Estimates, from a fitted model

compound | ML-estimated formation energy [eV atom⁻¹]
YbO2 (ytterbium oxide) = -3.15
BK3Te3 (P21/c) = -0.80
Cl8F11Nb2Y3 = -3.03
CuPbO3 (copper lead oxide) = -0.86
Al3O2 (aluminum oxide) = -2.18
CaP6 = -0.40
Re3Ge (rhenium germanide) = 0.06
ordered Ba0.5Ca0.5H2 = -0.63
H2Na2O5S = -1.72
LaRuC2 (lanthanum ruthenium carbide) = -0.31
Cd2Ge = 0.01
Sc-Ti compound Sc3Ti = -0.10
Al5In3 = 0.04
Ba3Ga1.94B0.06N4 = -0.78
Cl12I2Rb4SnTe2 = -1.32
O7Pr2S2Sm4 = -3.65
Ru2V = -0.13
Sc4O7 (scandium oxide) = -3.84
Nd2Te4SO14 = -1.97
Sr-Bi compound SrBi = -0.95
K2SnI6 (potassium tin iodide) = -0.97
SrLi2P2SnO7 = -2.58
CeGa6O (cerium gallium oxide) = -0.78
Ti2Al3Si = -0.52